{"compound": "rhombohedral Ge₄As₂Te₇(0001) on a tetragonal SnO₂(100) substrate", "method": "ML-r2SCAN+rVV10 with HSE06 band edges", "valence offset (film less substrate) [eV]": 3.50}
{"compound": "R-3 MgTiO3(01-12) on I41/a CaMoO4(001), fit 2", "method": "ML-r2SCAN+rVV10 with HSE06 band edges", "valence offset (film less substrate) [eV]": 0.67}
{"compound": "R-3c NdAlO3(0001) on I-42d CuGaSe2(101)", "method": "ML-r2SCAN+rVV10 with HSE06 band edges", "remark": "4f levels left out", "valence offset (film less substrate) [eV]": -3.01}
{"compound": "cubic RbF(100) on an orthorhombic PdSe₂(001) substrate", "method": "ML-r2SCAN+rVV10 with HSE06 band edges", "valence offset (film less substrate) [eV]": -2.75}